# Estimates from a network trained on simulations (not first-principles results)

ML-r2SCAN+rVV10 predicts that a-Si0.72Mg0.28O0.88N0.56 (remark: a learned potential made the glass) has a tensile modulus of 140 GPa. ML-r2SCAN+rVV10 gives a-Sc2O3-WO3-ZrO2 (molar ratio 25:50:25) (remark: a learned potential made the glass) a density of 5.4 g/cm3. ML-r2SCAN+rVV10 gives Fm-3m hafnium dodecaboride (110) grown on Pm-3m barium stannate (100) (remark: this method failed a lab check) a work of separation per unit area of 2.9 J m-2. ML-r2SCAN predicts that CoInPaS3 [Cmcm] has a plasma energy of 1.1 eV. ML-r2SCAN+rVV10 predicts that Ta2ZnMoF15 [P-1] has a formation energy per atom of -3.2 eV per atom. ML-r2SCAN gives the (100) surface plane of SrAg5Mg2 [Immm] an adsorption energy E_ads of H at the r2SCAN level of -0.2 eV. ML-r2SCAN predicts that crystalline Sc3Zr on amorphous HfO2 (remark: a learned potential made the glass) has an unrelaxed work of separation of 4.4 J m-2. ML-r2SCAN+rVV10 gives the antimony(0001)/lanthanum aluminate (10−10) interface (remark: this method failed a lab check) an interface separation energy of 0.3 J m-2. ML-r2SCAN+rVV10 predicts that Pbam Y4C5(100) grown on R-3m cadmium cyanamide (01-12) (remark: this method failed a lab check) has a work of separation per unit area of 1.3 J m-2. ML-r2SCAN predicts that Ga26Ag3Te [C2/m] has an estimated bandgap energy of 0.0 eV. ML-r2SCAN gives the tungsten diboride–cadmium telluride (110) interface an interfacial energy per unit area (γ_int) of 1.8 J m-2. ML-HSE06 gives BiSc3Te6 [P2/m] an estimated bandgap energy of 1.1 eV. ML-r2SCAN+rVV10 with HSE06 band edges gives As on Se's site in ScSiSe3 [R-3] (in the growth that favours it most) (remark: further charges may be stable) an energy of defect formation with the Fermi level at the gap centre of 1.6 eV. ML-r2SCAN predicts that the (103) surface plane of MgFeRh2 [P4/mmm] has a γ_surf of 2.1 J m-2. ML-r2SCAN+rVV10 with HSE06 band edges gives P4/nmm lanthanum oxybromide (001) with a P-42m AgIn5Se8(001) overlayer a valence band lineup (AgIn5Se8 measured from LaOBr) of 1.7 eV. ML-r2SCAN gives La2CoGe3Si4 [P-4m2] a plasma energy of 3.9 eV. ML-PBEsol gives the (132) surface plane of AgHgGaS3 [Cm] a valence band maximum below the vacuum level of 5.9 eV. ML-r2SCAN+D4 gives RuInSn [P4/nmm] an estimated bandgap energy of 0.0 eV. ML-r2SCAN gives the (211) surface plane of Ba16AsO15 [Im-3m] a valence band maximum below the vacuum level of 1.9 eV. ML-r2SCAN gives Fe2Ni2Ru [Cmcm] a formation energy per atom of 0.0 eV per atom. ML-r2SCAN predicts that Ca2BN2F [Pnma] has an effective hole mass of 1.4 m_e. ML-r2SCAN, quasi-harmonic to first order predicts that Ca3Zn3In [Amm2] has a r2SCAN-calculated average linear thermal expansivity at room temperature of 20 ppm/°C. ML-r2SCAN with HSE06 band edges gives interstitial W in Cs2W(O2)4 [P21/c] (in the growth that favours it most) (remark: further charges may be stable) an energy of defect formation with the Fermi level at the gap centre of 4.9 eV. ML-HSE06 with spin–orbit coupling gives the indium arsenide/Zn0.5Cd0.5Se heterojunction on InP(001) (remark: this method failed a lab check) a conduction band lineup (Zn0.5Cd0.5Se measured from InAs) of 0.4 eV. ML-r2SCAN+rVV10 predicts that RbCdInBi2 [P2/m] has an estimated bandgap energy of 0.0 eV. ML-r2SCAN predicts that KLiZnH4 [P63] has an estimated bandgap energy of 4.8 eV. ML-r2SCAN gives the (011) surface plane of LaGaAgSn [Cm] a vacuum work function of 3.6 eV. ML-r2SCAN predicts that KNaCa3PuS6 [C2/m] has an optical dielectric constant calculated with r2SCAN of 4.8. ML-r2SCAN predicts that the (010) surface plane of Hf2ZrSi3 [Pnma] has a γ_surf of 1.8 J m-2. ML-PBEsol predicts that Ba8Sc32Mn9Ir20Au3 [I4/mmm] has a shear elastic modulus of 27 GPa. ML-r2SCAN+rVV10 with HSE06 band edges gives the niobium(110)/tin dioxide (110) interface a Schottky barrier to the conduction band of -0.5 eV. ML-r2SCAN predicts that the (001) surface plane of GeOS [Amm2] has a γ_surf of 0.1 J m-2.